Machine-learning estimates, not calculations

crystal; symmetry; case; theory; remark; result
4H-carborundum; -; phosphorus substituting for silicon neighboring lithium in an interstitial position; estimated HSE06 hybrid DFT; shallow levels aren't counted; (2+/0) transition level above the valence band 2.4 eV
hafnium dioxide; Pca21; selenium substituting for oxygen neighboring strontium substituting for hafnium; ML-predicted HSE06 hybrid DFT; shallow levels aren't counted; (2-/3-) triple acceptor level above the valence band 5.96 eV
beta-gallia; C2/m; beryllium substituting for gallium neighboring strontium substituting for gallium; ML-predicted HSE06 hybrid DFT; -; pairing energy (isolated defects minus complex) for Be_Ga⁰ + Sr_Ga⁺ → (Be_Ga–Sr_Ga)⁺ 1.4 eV
α-aluminium oxide; -; germanium substituting for aluminum neighboring tantalum substituting for aluminum; surrogate HSE06 hybrid DFT; shallow levels aren't counted; (0/-) acceptor level above the valence band 6.29 eV
wurtzite gallium(III) nitride; -; vacant nitrogen site neighboring manganese in an interstitial position; ML-predicted HSE06 hybrid DFT; shallow levels aren't counted; (2+/+) double donor level above the valence band 1.76 eV